Estimates, from a fitted model

For each compound: ML-estimated elastic constant C44 [GPa]; ML-estimated average atomic volume [Å³]; ML-estimated formation enthalpy [eV/atom]; ML-estimated melting point [kelvin]; ML-estimated total thermal conductivity [W/m·K]
cubic Ti0.78V0.22 [Im-3m] is 42, 16.75, 0.01, 1633, 13.6
Bi1 La1 O6 Sr2 is 56, 15.65, -2.66, 2115, 1.74
hexagonal Ge1 W3 [P63/mmc] is 120, 15.19, 0.02, 2533, 32.0
O0.87Zr0.13 is 13, 14.78, -1.20, 694, 2.71
LuN0.376S0.564 is 75, 16.90, -2.07, 2509, 23.5
ordered Cs0.5Rb0.5Cl is 5.6, 35.8, -2.27, 895, 0.92
La0.5Ce0.5Ni3 is 41, 15.24, -0.34, 1427, 4.49
HfC0.9702Os0.0098 is 180, 12.74, -1.09, 4154, 36.3
Sr3SmRu2O9 is 52, 13.56, -2.51, 1887, 1.83
Br1 Li1 O3 is 18, 13.27, -0.74, 567, 1.43
hexagonal Pt0.2Ni0.8As [P63/mmc] is 50, 14.61, -0.38, 1186, 19.6
cubic Cl1 Li7 N2 [F-43m] is 33, 11.93, -0.77, 1095, 3.46
Al2 Nb1 is 90, 16.07, -0.40, 1995, 25.7
Sr(BrO3)2 [Pa-3] is 17, 16.24, -0.81, 793, 1.68
Br3 F7 Fe2 Ni3 is 17, 15.85, -1.84, 1106, 2.88
Nb1.19Cr1.81 is 74, 14.44, -0.02, 2065, 33.1
Ta0.92Ru0.08 is 80, 17.76, -0.09, 2707, 26.0
Fe1.49Ni0.51 is 100, 12.06, -0.01, 1588, 68
CdTe0.95O0.05 is 18, 32.4, -0.51, 1238, 2.29
TiZn0.3Ga2.7 is 68, 15.75, -0.40, 1308, 29.9
As2 Be3 is 57, 14.31, -0.28, 1766, 16.2
cubic Co3 Yb1 [Pm-3m] is 44, 14.19, -0.14, 1370, 18.9
Fe2 Ge1 Ti5 is 70, 15.18, -0.39, 1660, 7.3
N2 O6 Zn1 is 15, 12.00, -0.63, 555, 1.96